Machine-learning estimates, not calculations

When R-3 Mo3Te4(10-11) on Fm-3m BaTe(100) is calculated with ML-r2SCAN+rVV10 (remark: this method failed a lab check: work of separation), the work of interfacial separation is 0.62 J/m².
When the MnPS₃(001)/Cu₂CdSiTe₄(103) interface is calculated with ML-r2SCAN+rVV10, the work of interfacial separation is 0.2 J/m².
We ran ML-r2SCAN+rVV10 on the rhombohedral perovskite-type LaAlO₃(112̄0)–Be(0001) interface (remark: this method failed a lab check: a work of adhesion's change between two substrates) and found that its work of separation (WoS) is 1.26 J/m².
When the TaRu(101)/IrGe₄(101̄1) interface is calculated with ML-r2SCAN+rVV10, the work of interfacial separation is 3.35 J/m².
When In(101) on Al2O3(11−20) (corundum structure) is calculated with ML-r2SCAN+rVV10 (remark: this method failed a lab check: a work of adhesion's change between two substrates), the work of separation (WoS) is 0.6 J/m².
When the Hf₃AlN(010)/W₂B(101) interface is calculated with ML-r2SCAN+rVV10, the work of interfacial separation is 4.96 J/m².
When Fm-3m MgS(100) on F-43m CuCl(110) is calculated with ML-r2SCAN+rVV10, the work of interfacial separation is 0.52 J/m².
When Pm-3m TiTc(110) on Fm-3m Ir2P(110) is calculated with ML-r2SCAN+rVV10, the work of interfacial separation is 4.99 J/m².
When the LuS(100)/Co₂FeAl(100) interface is calculated with ML-r2SCAN+rVV10, the work of interfacial separation is 2.45 J/m².
When the SrTl(110)/TaIrTe₄(001) interface is calculated with ML-r2SCAN+rVV10, the work of interfacial separation is 0.86 J/m².
When the CaTe(100)/Cu₂HgSiTe₄(001) interface is calculated with ML-r2SCAN+rVV10, the work of interfacial separation is 0.64 J/m².
We ran ML-r2SCAN+rVV10 on P21/c MoO2(10-1) on Fm-3m Au(111) and found that its work of interfacial separation is 0.64 J/m².